Machine-learning estimates (not first-principles results)

amorphous Si4As28Se68 (at.%) by ML-r2SCAN+D3 (remark: a learned potential made the glass) -> energy of formation -0.05 eV atom⁻¹
amorphous Si52Ta34Ti14 oxynitride with 18% N by ML-r2SCAN meta-GGA (remark: a learned potential made the glass) -> energy of formation -2.55 eV atom⁻¹
amorphous GeO2–Sc2O3 (85.1 mol% GeO2, 14.9 mol% Sc2O3) by ML-r2SCAN meta-GGA (remark: a learned potential made the glass) -> energy of formation -2.42 eV atom⁻¹
amorphous MgO–Al2O3–Ta2O5 (79.5 mol% MgO, 16.9 mol% Al2O3, 3.6 mol% Ta2O5) by ML-r2SCAN meta-GGA (remark: a learned potential made the glass) -> energy of formation -2.91 eV atom⁻¹
amorphous Si55Al45 oxynitride with 9% N by ML-r2SCAN meta-GGA (remark: a learned potential made the glass) -> energy of formation -2.79 eV atom⁻¹
amorphous As21Sb11Se60S8 (at.%) by ML-r2SCAN+D3 (remark: a learned potential made the glass) -> energy of formation -0.04 eV atom⁻¹
amorphous Ge16Si7As42Se5S30 (at.%) by ML-r2SCAN+D3 (remark: a learned potential made the glass) -> energy of formation -0.12 eV atom⁻¹
amorphous La57S29Al14 oxynitride with 32% N by ML-r2SCAN meta-GGA (remark: a learned potential made the glass) -> energy of formation -2.66 eV atom⁻¹
amorphous Al2O3–SrO–SiO2–Y2O3 (47 mol% Al2O3, 31.8 mol% SrO, 16.7 mol% SiO2, 4.5 mol% Y2O3) by ML-r2SCAN meta-GGA (remark: a learned potential made the glass) -> energy of formation -3.21 eV atom⁻¹
amorphous Ge21Te79 by ML-r2SCAN+D3 (remark: a learned potential made the glass) -> energy of formation 0.08 eV atom⁻¹
amorphous Ge16Sb3Te69Se12 (at.%) by ML-r2SCAN+D3 (remark: a learned potential made the glass) -> energy of formation 0.05 eV atom⁻¹
amorphous Sn7As11S82 (at.%) by ML-r2SCAN+D3 (remark: a learned potential made the glass) -> energy of formation -0.02 eV atom⁻¹
amorphous Al2O3–Ta2O5–La2O3–SiO2 (41.3 mol% Al2O3, 26.6 mol% Ta2O5, 15.6 mol% La2O3, 16.5 mol% SiO2) by ML-r2SCAN meta-GGA (remark: a learned potential made the glass) -> energy of formation -3.19 eV atom⁻¹
amorphous Al2O3–MgO–Y2O3 (75.5 mol% Al2O3, 18.2 mol% MgO, 6.4 mol% Y2O3) by ML-r2SCAN meta-GGA (remark: a learned potential made the glass) -> energy of formation -3.15 eV atom⁻¹
amorphous Zn28As28Te31Se13 by ML-r2SCAN+D3 (remark: a learned potential made the glass) -> energy of formation -0.24 eV atom⁻¹
amorphous SiO2–Sc2O3–Y2O3 (90.7 mol% SiO2, 6.6 mol% Sc2O3, 2.7 mol% Y2O3) by ML-r2SCAN meta-GGA (remark: a learned potential made the glass) -> energy of formation -3.02 eV atom⁻¹
amorphous Ga9Ge5Te86 (at.%) by ML-r2SCAN+D3 (remark: a learned potential made the glass) -> energy of formation 0.02 eV atom⁻¹
amorphous SiO2–SrO (92 mol% SiO2, 8 mol% SrO) by ML-r2SCAN meta-GGA (remark: a learned potential made the glass) -> energy of formation -2.95 eV atom⁻¹
amorphous Ge7As47Te46 (at.%) by ML-r2SCAN+D3 (remark: a learned potential made the glass) -> energy of formation 0.11 eV atom⁻¹
amorphous Al0.66Y0.21La0.13O1.15N0.24 by ML-r2SCAN meta-GGA (remark: a learned potential made the glass) -> energy of formation -2.97 eV atom⁻¹
amorphous Ge14As21Te41Se24 (at.%) by ML-r2SCAN+D3 (remark: a learned potential made the glass) -> energy of formation 0.03 eV atom⁻¹
amorphous Sc79Sb16Y5 oxide by ML-r2SCAN meta-GGA (remark: a learned potential made the glass) -> energy of formation -3.18 eV atom⁻¹
amorphous Mg41Ta41La18 oxide by ML-r2SCAN meta-GGA (remark: a learned potential made the glass) -> energy of formation -3.07 eV atom⁻¹
amorphous Si91Zr9 oxynitride with 16% N by ML-r2SCAN meta-GGA (remark: a learned potential made the glass) -> energy of formation -2.60 eV atom⁻¹
amorphous GeO2–Ta2O5 (93 mol% GeO2, 7 mol% Ta2O5) by ML-r2SCAN meta-GGA (remark: a learned potential made the glass) -> energy of formation -2.23 eV atom⁻¹
amorphous As26Sb18Te33Se23 (at.%) by ML-r2SCAN+D3 (remark: a learned potential made the glass) -> energy of formation 0.01 eV atom⁻¹
amorphous Ge51As8Te41 (at.%) by ML-r2SCAN+D3 (remark: a learned potential made the glass) -> energy of formation 0.07 eV atom⁻¹
amorphous N68Ge24Ti8 oxide by ML-r2SCAN meta-GGA (remark: a learned potential made the glass) -> energy of formation -1.81 eV atom⁻¹
amorphous Si0.63Sc0.29Zr0.08O1.01N0.57 by ML-r2SCAN meta-GGA (remark: a learned potential made the glass) -> energy of formation -2.43 eV atom⁻¹
amorphous As24Ga6Ge5Te50Se15 by ML-r2SCAN+D3 (remark: a learned potential made the glass) -> energy of formation 0.01 eV atom⁻¹
amorphous SiO2–Y2O3–MgO–TiO2 (61.3 mol% SiO2, 15.6 mol% Y2O3, 16.2 mol% MgO, 6.9 mol% TiO2) by ML-r2SCAN meta-GGA (remark: a learned potential made the glass) -> energy of formation -3.19 eV atom⁻¹
amorphous SiO2–La2O3–Y2O3 (67.5 mol% SiO2, 23.2 mol% La2O3, 9.3 mol% Y2O3) by ML-r2SCAN meta-GGA (remark: a learned potential made the glass) -> energy of formation -3.36 eV atom⁻¹